Calculated results with some random noise added

Crystal, Symmetry, Case, Functional, Remark, Result
monoclinic ZrO2, -, complex of hafnium in place of one zirconium atom and niobium substituting for zirconium, approximate HSE06, -, "binding energy, neutral complex from neutral partners -0.31 eV"
rutile GeO2, -, nearest-neighbor pair of F at an O site and an As atom occupying a Ge site, approximate HSE06, -, pair binding energy (As_Ge(-1) + F_O(+1) → As_Ge–F_O(0)) 1.08 eV
monoclinic HfO2, -, Ta occupying one Hf site immediately neighbouring substitutional Si on the Hf site, approximate HSE06, -, binding energy (positive if they attract) (Fermi level at the host's own trapped hole's level) 0.1 eV
Si2N2O, -, "Ni in interstitial configuration in charge state 0, orthorhombic", approximate HSE06, -, migration enthalpy (along [0 0 1]) 0.99 eV
monoclinic Ga2O3, -, complex of beryllium in place of one gallium atom and zinc in place of one gallium atom, approximate HSE06, the host may rearrange around Be_Ga–Zn_Ga(+1), energy gain upon Be_Ga(0) + Zn_Ga(+1) → Be_Ga–Zn_Ga(+1) 0.69 eV
2H-WSe2, P63/mmc, N_Se-Ta_W complex, approximate HSE06, -, complex binding energy with E_F at the conduction band's bottom -0.55 eV
2H-AlN, -, C_N-Si_Al pair, approximate HSE06, -, binding energy (Fermi level at mid-gap) 1.05 eV
zinc-blende GaSb, -, one Ga atom in place of a host Sb atom directly beside Ga at a site normally held by Sb, approximate HSE06, -, "-2/-3 level, VBM-referenced 0.13 eV"
α-GaN, -, Al on Ga's site next to Fe on Ga's site, approximate HSE06, -, binding energy (Fermi level at mid-gap) -0.31 eV
wurtzite BeO, -, substitutional F on the O sublattice diffusing with a O vacancy carrying total charge +1, approximate r2SCAN, At the highest saddle the closed shell isn't the lowest electronic state, migration barrier (within the (0 0 1) plane) 5.03 eV
CoSi2, -, "substitutional Mn on the Co sublattice diffusing with a Co vacancy, fluorite-type", approximate r2SCAN, "The search reached its limit of time before it had tried every likely hop, so a lower path is likelier than usual", long-range migration barrier (at least along [0 1 1]) 2.26 eV
4H-SiC, -, substitutional boron on the silicon sublattice next to a vacant carbon site, approximate HSE06, -, 0/-1 level relative to the VBM 2.37 eV
α-quartz SiO2, -, Ga replacing a Si atom next to a Ga_Si substitution, approximate HSE06, the host may rearrange around Ga_Si–Ga_Si(+1), +1/0 thermodynamic level (from VBM) 0.49 eV
Si3N4, -, "interstitial H in charge state +1, β-phase", approximate HSE06, -, hopping barrier for long-range diffusion (along [0 0 1]) 1.15 eV
Al2O3, R-3c, "Si migration by the interstitial mechanism, corundum, charge +4", approximate r2SCAN, "r2SCAN's barrier changed by +0.51 eV from the smaller supercell to the larger, so it may not be converged in the cell's size", activation energy for migration (in all three dimensions) 3.26 eV
diamond, -, Be_C-N_C pair, approximate HSE06, -, binding energy (positive if they attract) (Be_C(-1) + N_C(+1) → Be_C–N_C(0)) 3.08 eV
diamond-cubic Ge, -, Sn replacing a Ge atom beside In at a Ge site, approximate HSE06, -, binding energy with pair and constituents neutral -0.21 eV
bixbyite In2O3, -, Si_In substitutional defect with substitutional Mg on the In site as its nearest neighbour, approximate HSE06, -, energy released by the reaction Mg_In(-1) + Si_In(+1) → Mg_In–Si_In(0) 0.62 eV
"zircon, ZrSiO4", -, yttrium at a zirconium site paired with a H_i interstitial, approximate HSE06, -, "energy lowering upon pairing, Y_Zr(-1) + H_i(+1) → Y_Zr–H_i(0) 0.21 eV"
SnO2, P42/mnm, "As(i)^+5, rutile", approximate HSE06, -, hopping barrier for long-range diffusion (along [0 0 1]) 1.03 eV
MgO, Fm-3m, "migration of interstitial germanium, rock-salt, charge +2", approximate HSE06, -, migration barrier (in all three dimensions) 1.83 eV
InGaZnO4, P2/m, "complex of Sn on the Ga site and a vacant Ga site, an ordered alloy", approximate HSE06, v_Ga can rearrange into a lower defect, binding energy when E_F lies at the conduction band's bottom 1.66 eV
silicon, -, Au substituting for Si adjacent to a single Te atom replacing Si, approximate HSE06, at or just beyond a band edge in HSE06, ε(+2/+1) − E_V 0.06 eV
InGaAs2, P-4m2, "interstitial Zr atom carrying total charge +2, ordered zinc-blende", approximate r2SCAN, -, activation energy for migration (within the (0 0 1) plane) 1.23 eV
hexagonal La2O3, -, N on the O site next to a H atom at an interstitial site, approximate HSE06, -, fixed-charge binding energy (q = 0) 1.58 eV
cuprite Cu2O, -, Cl_O-V_Cu complex, approximate HSE06, -, binding energy (positive if they attract) (Cl_O(+1) + v_Cu(-1) → Cl_O–v_Cu(0)) 2.01 eV